About these data: all values are estimated by a machine-learned model of the named method and are neither calculated nor measured. Some random noise has been added.

With ML-estimated r2SCAN, the segregation energy (minimum dopant energy over interface sites minus its energy within the semiconductor) for interstitial B where NiGa meets Si(111) (remark: an idealized interface) is -2.8 eV.
The table lists the ML-estimated HSE06 pair binding energy for the 1NN complex of N on the Se sublattice with an extra Al atom on the monolayer in monolayer MoSe2 (remark: all defects neutral) as 2.9 eV.
Applied to H substituting for Ge with the Mg_Ge substitutional defect as its nearest neighbour in Ge, ML-estimated HSE06 gives the binding energy (cost of moving the two defects far apart, all species neutral) as about 1.8 eV.
Based on ML-estimated HSE06, the pair binding energy for the first-neighbour pair formed by an empty O lattice site and C occupying one Si site in hafnon, HfSiO4 (remark: all defects neutral) is estimated at 2.0 eV.
ML-estimated HSE06 predicts the neutral-state binding energy for a complex of Ru occupying one Ge site and Cd occupying one Si site at nearest-neighbour separation in SiGe, ordered as zinc blende (the real alloy is random) to be 0.1 eV.
The ML-estimated r2SCAN+rVV10 data give the relaxed separation work for Ta-ended TaN(0001) (ε-TaN structure) covered first with 3/4 ML of P and then with Ni(001) (remark: this method has passed no lab check, and failed one on pairs that react) as 3.66 J/m².
Using ML-estimated HSE06, we find that the defect-pair binding energy for a single vanadium atom replacing Ge and a single Ag atom replacing Ge on neighbouring sites in Ge (remark: all defects neutral) is about 0.9 eV.
Estimated relaxed work of adhesion for an overlayer of Sn(100) on Ga2O3(100) (β-gallia structure) with an amount of H equivalent to 2/3 ML at the buried interface (remark: not checked against measurements) (ML-estimated r2SCAN): 0.2 J/m2.
In the ML-estimated HSE06 description of InGaAs2 in which the V_In defect has captured the B_i defect, the binding energy (cost of moving the two defects far apart, all species neutral) is 3.8 eV.
With the ML-estimated HSE06 functional, the binding energy for SiGe containing As on the Si sublattice and the B_Si substitutional defect as nearest neighbours (remark: all defects neutral) works out to 1.2 eV.
For a system consisting of a film of Ni(001) on SrO-ended cubic perovskite-type SrTiO3(001) with 0.62 ML of B at the interface (remark: not checked against measurements), the ML-estimated r2SCAN interfacial work of separation (both surfaces relaxed, impurity retained by the one that binds it more strongly) is 2.0 J/m².
